Surrogate-model predictions

{"compound": "Bi2In4S9(001) (P21/m) with a Ga2AsP(100) (P-4m2) [zincblende (110)] overlayer", "method": "surrogate r²SCAN+rVV10", "separation work [J m-2]": 1}
{"compound": "LaCrO3(001) (Pnma) with a GdScO3(001) (Pnma) overlayer", "method": "surrogate r²SCAN+rVV10", "separation work [J m-2]": 3.3}
{"compound": "R-3m SrCeN2(10-14) on C2221 Y3TaO7(010)", "method": "surrogate r²SCAN+rVV10", "separation work [J m-2]": 1.2}
{"compound": "Pm-3m VIr3(110) on P63/mmc C(0001)", "method": "surrogate r²SCAN+rVV10", "separation work [J m-2]": 0.9}
{"compound": "ZnWO4(110) (P2/c) with a TlI(001) (Cmcm) overlayer", "method": "surrogate r²SCAN+rVV10", "separation work [J m-2]": 0.5}
{"compound": "Lu2O3(110) (Ia-3) with a Gd2O3(110) (Ia-3) overlayer", "method": "surrogate r²SCAN+rVV10", "separation work [J m-2]": 2.8}
{"compound": "Mo2N(001) (I41/amd) with a TaTe4(100) (P4/mcc) overlayer", "method": "surrogate r²SCAN+rVV10", "separation work [J m-2]": 1.6}
{"compound": "P4/mmm CoPt(100) on Pm-3m CsCl(110)", "method": "surrogate r²SCAN+rVV10", "remark": "this method failed a lab check: work of separation", "separation work [J m-2]": 0.7}
{"compound": "V3Ge(100) (Pm-3n) with a FeCo(110) (Pm-3m) overlayer", "method": "surrogate r²SCAN+rVV10", "separation work [J m-2]": 4.3}
{"compound": "ScPd3(110) (Pm-3m) with a MnPd(001) (P4/mmm) overlayer", "method": "surrogate r²SCAN+rVV10", "separation work [J m-2]": 3.8}
{"compound": "BiOBr(001) (P4/nmm) with a Ni(100) (Fm-3m) overlayer", "method": "surrogate r²SCAN+rVV10", "remark": "this method failed a lab check: work of separation", "separation work [J m-2]": 0.8}
{"compound": "Ca(001) coating on V2O5(001)", "method": "surrogate r²SCAN+rVV10", "remark": "this method failed a lab check: a work of adhesion's change between two substrates", "ideal work of separation (W_sep) [J m-2]": 3.4}
{"compound": "Ir(111) coating on Ta-terminated ε-TaN-type TaN(0001)", "method": "surrogate r²SCAN+rVV10", "remark": "this method has passed no lab check, and failed one on pairs that react", "ideal work of separation (W_sep) [J m-2]": 6.7}
{"compound": "Nb2O5(100) (C2/c) with an Al2O3(0001) (R-3c) overlayer", "method": "surrogate r²SCAN+rVV10", "separation work [J m-2]": 1.1}
{"compound": "SrBiO3(010) (P21/c) with a CdSnAs2(110) (I-42d) overlayer", "method": "surrogate r²SCAN+rVV10", "separation work [J m-2]": 1.5}
{"compound": "Bi2SiO5(110) (Cmc21) with a SrHg(110) (Pm-3m) overlayer", "method": "surrogate r²SCAN+rVV10", "remark": "this method failed a lab check: work of separation", "separation work [J m-2]": 2}
{"compound": "Bi4O7(010) (P-1) with a Ba2HfS4(110) (I4/mmm) overlayer", "method": "surrogate r²SCAN+rVV10", "separation work [J m-2]": 0.3}
{"compound": "P63/mmc BaAgP(0001) on I4/mmm Pr2O2Te(103)", "method": "surrogate r²SCAN+rVV10", "separation work [J m-2]": 0.5}
{"compound": "Y3Ge5(001) (Fdd2) with a ScPt(111) (Pm-3m) overlayer", "method": "surrogate r²SCAN+rVV10", "separation work [J m-2]": 2.5}
{"compound": "Pt2Si(112) (I4/mmm) with a RuB2(110) (Pmmn) overlayer", "method": "surrogate r²SCAN+rVV10", "separation work [J m-2]": 3.4}
{"compound": "CuAl2(101) (I4/mcm) with a TaO2(101) (P42/mnm) overlayer", "method": "surrogate r²SCAN+rVV10", "separation work [J m-2]": 1.5}
{"compound": "InP(110) (F-43m) with a Ti2N(110) (P42/mnm) overlayer", "method": "surrogate r²SCAN+rVV10", "remark": "this method failed a lab check: work of separation", "separation work [J m-2]": 3.1}
{"compound": "CaTe(100) (Fm-3m) with a LaPb3(100) (Pm-3m) overlayer", "method": "surrogate r²SCAN+rVV10", "remark": "this method failed a lab check: work of separation", "separation work [J m-2]": 0.6}
{"compound": "NaLuS2(10-14) (R-3m) with a V3Sn(100) (Pm-3n) overlayer", "method": "surrogate r²SCAN+rVV10", "remark": "this method failed a lab check: work of separation", "separation work [J m-2]": 1.2}